Estimated by a model fitted to DFT

InGaZnO4 (space group P2/m), Be on Zn's site next to interstitial In, an ordered alloy | ML-predicted HSE06 | binding energy of the complex (isolated defects minus complex) for Be_Zn[0] + In_i[+] -> (Be_Zn-In_i)[+]: 1.14 eV
α-aluminum(III) oxide, Ga-Co pair (Ga_O–Co_i) | ML-predicted HSE06 (remark: shallow levels aren't counted) | E(+/2+) - E_VBM: 3.05 eV
zinc telluride (ZnTe), Be-P pair (Be_Zn–P_Zn) | ML-HSE06 (remark: shallow levels aren't counted) | E_CBM - E(-/+): 1.01 eV
elemental silicon (Si), Cl-Pd pair (Cl_Si–Pd_Si) | ML-HSE06 (remark: shallow levels aren't counted) | E(+/2+) - E_VBM: 0.46 eV
α-tin(II) oxide (space group P4/nmm, No. 129), Fe-Na pair (Fe_Sn–Na_Sn) | ML-predicted HSE06 (remark: shallow levels aren't counted) | E(0/+) - E_VBM: 0.08 eV
hexagonal carborundum (SiC) (space group P63mc, No. 186), diffusion of the Cr_C-V_C complex, 4H, -2 charge state | ML-estimated r2SCAN | migration barrier: 4.26 eV
HfO2 (space group Pca21), interstitial Cu next to interstitial Cu | ML-HSE06 | binding energy of the complex (isolated defects minus complex) for Cu_i[2+] + Cu_i[2+] -> (Cu_i-Cu_i)[4+]: -0.49 eV
tetragonal titanium(IV) oxide (TiO2) (space group I41/amd, No. 141), diffusion of interstitial Ta, anatase, +5 charge state | surrogate r2SCAN | migration barrier: 2.31 eV
β-trisilicon tetranitride, Ca-Ga pair (Ca_Si–Ga_Si) | ML-estimated HSE06 | binding energy of the complex (isolated defects minus complex) for n-type limit, EF = Ec: -1.31 eV
tetragonal germanium(IV) oxide (GeO2) (space group P42/mnm, No. 136), diffusion of the S_O-V_O complex, rutile, neutral | surrogate HSE06 | migration barrier: 4.42 eV
monoclinic zirconium(IV) oxide (space group P21/c, No. 14), Li interstitial paired with the vanadium interstitial | ML-HSE06 | binding energy of the complex (isolated defects minus complex) for Li_i[+] + vanadium_i[+] -> (Li_i-vanadium_i)[2+]: 0.02 eV
wurtzite GaN (space group P63mc), Si on Ga's site next to interstitial vanadium (V, which isn't a vacancy) | ML-predicted HSE06 | binding energy of the complex (isolated defects minus complex) for n-type limit, EF = Ec: 0.29 eV
tetragonal tin(IV) oxide (SnO2) (space group P42/mnm, No. 136), diffusion of the C_O-V_O complex, rutile, -2 charge state | surrogate HSE06 | migration barrier: 3.13 eV
beta-gallium sesquioxide, Mo-Si pair (Mo_Ga–Si_Ga) | ML-HSE06 | binding energy of the complex (isolated defects minus complex) for Mo_Ga[0] + Si_Ga[+] -> (Mo_Ga-Si_Ga)[+]: 0 eV
cubic boron monoarsenide (BAs) (space group F-43m, No. 216), diffusion of the Ag_B-V_B complex, zinc-blende, -3 charge state | ML-predicted r2SCAN | migration barrier: 3.82 eV
2H-tungsten(IV) sulfide, In-Y pair (In_W–Y_W) | ML-predicted HSE06 | binding energy of the complex (isolated defects minus complex) for In_W[2-] + Y_W[-] -> (In_W-Y_W)[3-]: -0.84 eV
indium monophosphide (InP), La-F pair (La_In–F_i) | ML-HSE06 | binding energy of the complex (isolated defects minus complex) for La_In[0] + F_i[-] -> (La_In-F_i)[-]: 0.42 eV
germanium (Ge), O-Zn pair (O_Ge–Zn_Ge) | ML-HSE06 | binding energy of the complex (isolated defects minus complex) for O_Ge[2+] + Zn_Ge[2-] -> (O_Ge-Zn_Ge)[0]: 1.98 eV
Ag (space group Fm-3m), Ga migration by the vacancy mechanism, fcc, on Ag's site, paired with a vacancy of Ag | surrogate r2SCAN | migration barrier: 0.57 eV
magnesium monoxide (MgO), C-Hf pair (C_Mg–Hf_Mg) | estimated HSE06 | binding energy of the complex (isolated defects minus complex) for C_Mg[2+] + Hf_Mg[2+] -> (C_Mg-Hf_Mg)[4+]: -0.65 eV
α-calcium difluoride, Mg-W pair (Mg_Ca–W_Ca) | ML-predicted HSE06 (remark: shallow levels aren't counted) | E_CBM - E(2+/3+): 9.18 eV
bixbyite In2O3 (space group Ia-3), Mo on In's site next to Mo on In's site | ML-HSE06 (remark: shallow levels aren't counted) | E(3+/4+) - E_VBM: 1.59 eV
cubic yttrium sesquioxide (Y2O3) (space group Ia-3, No. 206), diffusion of interstitial Au, bixbyite, +3 charge state | ML-estimated r2SCAN | migration barrier: 1.49 eV
trigonal silicon(IV) oxide (SiO2) (space group P3221, No. 154), diffusion of the Se_O-V_O complex, α-quartz, +2 charge state | surrogate r2SCAN | migration barrier: 3.94 eV
wurtzite BeO (space group P63mc), B on Be's site next to Ti on Be's site | estimated HSE06 (remark: shallow levels aren't counted) | E(+/2+) - E_VBM: 4.58 eV
aluminium nitride (AlN), diffusion of interstitial Ti, +3 charge state | estimated r2SCAN | migration barrier: 2.17 eV
zinc monoxide (ZnO), P-Re pair (P_Zn–Re_Zn) | ML-estimated HSE06 (remark: shallow levels aren't counted) | E(3+/5+) - E_VBM: 1.04 eV
zinc-blende ZnS (space group F-43m, No. 216), Ag-F pair (Ag_Zn–F_S) | ML-HSE06 | binding energy of the complex (isolated defects minus complex) for neutral defects: 3.43 eV
orthorhombic titanium disilicide (TiSi2) (space group Fddd, No. 70), diffusion of the Zr_Si-V_Si complex, C54 | ML-predicted r2SCAN | migration barrier: 1.56 eV
ceria (CeO2) (space group Fm-3m), vacancy of O next to interstitial Cl | estimated HSE06 | binding energy of the complex (isolated defects minus complex) for V_O[2+] + Cl_i[+] -> (V_O-Cl_i)[3+]: 0.53 eV
HfZrO4 (space group Pc), As on Hf's site next to Re on Hf's site, an ordered alloy | estimated HSE06 (remark: shallow levels aren't counted) | E_CBM - E(6-/5-): 0.19 eV
diamond (carbon), Al-Cl pair (Al_C–Cl_C) | ML-HSE06 (remark: shallow levels aren't counted) | E(2-/-) - E_VBM: 4.98 eV